Estimated by a model fitted to DFT

Pnma PdSi(101) on P-6m2 InSe(0001) | ML-estimated r2SCAN+rVV10 (remark: this method failed a lab check: work of separation) | interfacial work of separation 0.58 J m⁻²
Fm-3m HfN(100) on Cmmm Ta5B6(010) | ML-estimated r2SCAN+rVV10 | interfacial work of separation 4.69 J m⁻²
R-3m KLaS2(10-11) on Fm-3m LiI(111) | ML-estimated r2SCAN+rVV10 | interfacial work of separation 0.63 J m⁻²
ζ-Fe2N-type V2C(110) covered by face-centered cubic Rh(100) | ML-estimated r2SCAN+rVV10 | interfacial work of separation 5.99 J m⁻²
cubic AgCl(110) covered by cubic Laves phase LuIr2(100) | ML-estimated r2SCAN+rVV10 (remark: this method failed a lab check: work of separation) | interfacial work of separation 2.25 J m⁻²
Nb(110) on Sr-ended SrZrO3(101) (orthorhombic perovskite structure) | ML-estimated r2SCAN+rVV10 (remark: this method failed a lab check: a work of adhesion's change between two substrates) | interfacial work of separation 1.22 J m⁻²
tetragonal Co2B(110) covered by orthorhombic Fe3C(110) | ML-estimated r2SCAN+rVV10 | interfacial work of separation 4.37 J m⁻²
orthorhombic perovskite YScO3(100) covered by orthorhombic LaGaO3(001) | ML-estimated r2SCAN+rVV10 | interfacial work of separation 2.94 J m⁻²
scheelite HfGeO4(001) covered by B1 NdTe(100) | ML-estimated r2SCAN+rVV10 (remark: this method failed a lab check: work of separation) | interfacial work of separation 1.17 J m⁻²
cubic CrN(100) covered by face-centered cubic Al(110) | ML-estimated r2SCAN+rVV10 (remark: this method failed a lab check: work of separation) | interfacial work of separation 1.83 J m⁻²
δ-TaNi3(100) covered by Co2Si-type Ni2Ge(001) | ML-estimated r2SCAN+rVV10 | interfacial work of separation 4.14 J m⁻²
monoclinic MoO2(10-1) covered by hexagonal Mg(0001) | ML-estimated r2SCAN+rVV10 | interfacial work of separation 2.22 J m⁻²
orthorhombic Pd2B(010) covered by tetragonal CoPt(100) | ML-estimated r2SCAN+rVV10 | interfacial work of separation 3.77 J m⁻²
cubic GaN(110) covered by tetragonal NbRu(101) | ML-estimated r2SCAN+rVV10 (remark: this method failed a lab check: work of separation) | interfacial work of separation 4.38 J m⁻²
P213 CoSi(110) on Pm-3m Sc3InN(110) | ML-estimated r2SCAN+rVV10 | interfacial work of separation 3.03 J m⁻²
cubic ZrO2(111) covered by rhombohedral CsICl2(01-12) | ML-estimated r2SCAN+rVV10 | interfacial work of separation 0.3 J m⁻²
D03 LaMg3(100) covered by tetragonal MnIr(112) | ML-estimated r2SCAN+rVV10 | interfacial work of separation 3.15 J m⁻²
Al3Sc(111) on ZrO2(001) (baddeleyite structure) | ML-estimated r2SCAN+rVV10 (remark: this method failed a lab check: a work of adhesion's change between two substrates) | interfacial work of separation 1.54 J m⁻²
trigonal MgO2H2(0001) covered by tetragonal ZnCN2(110) | ML-estimated r2SCAN+rVV10 | interfacial work of separation 0.42 J m⁻²
cubic Ag2O(100) covered by hexagonal Nb3Te4(10-10) | ML-estimated r2SCAN+rVV10 (remark: this method failed a lab check: work of separation) | interfacial work of separation 2.25 J m⁻²
zircon-type CaCrO4(101) covered by tetragonal Nb3Si2(110) | ML-estimated r2SCAN+rVV10 (remark: this method failed a lab check: work of separation) | interfacial work of separation 2.83 J m⁻²
orthorhombic Zn2SnO4(010) [spinel (110)] covered by body-centered cubic Na(100) | ML-estimated r2SCAN+rVV10 (remark: this method failed a lab check: work of separation) | interfacial work of separation 2.5 J m⁻²
Cmcm CaTi2O4(010) on Fm-3m HfN(100) | ML-estimated r2SCAN+rVV10 | interfacial work of separation 2.63 J m⁻²
Pnma Cr3C2(100) on F-43m ZnS(110) | ML-estimated r2SCAN+rVV10 (remark: this method failed a lab check: work of separation) | interfacial work of separation 2.32 J m⁻²
anti-ThCr2Si2-type La2BiO2(103) covered by bct In(001) | ML-estimated r2SCAN+rVV10 | interfacial work of separation 0.84 J m⁻²
α-V3S(110) covered by cubic HfRu(110) | ML-estimated r2SCAN+rVV10 | interfacial work of separation 3.51 J m⁻²
orthorhombic LaFeO3(110) covered by α-Li2O(111) | ML-estimated r2SCAN+rVV10 | interfacial work of separation 0.92 J m⁻²
SiO2(101) [P41212] covered by cubic ZrRh3(111) | ML-estimated r2SCAN+rVV10 (remark: this method failed a lab check: work of separation) | interfacial work of separation 2.79 J m⁻²
M-GdNbO4(110) covered by trigonal Pr2O2S(01-11) | ML-estimated r2SCAN+rVV10 | interfacial work of separation 1.15 J m⁻²
R-3m CuGaO2(01-12) on Fm-3m CaS(100) | ML-estimated r2SCAN+rVV10 | interfacial work of separation 0.68 J m⁻²
CoAl(110)/BaO-terminated cubic perovskite-structured BaSnO3(001) interface | ML-estimated r2SCAN+rVV10 (remark: this method failed a lab check: a work of adhesion's change between two substrates) | interfacial work of separation 0.8 J m⁻²
monoclinic Cu6Sn5(110) covered by fcc Cu(110) | ML-estimated r2SCAN+rVV10 | interfacial work of separation 2.6 J m⁻²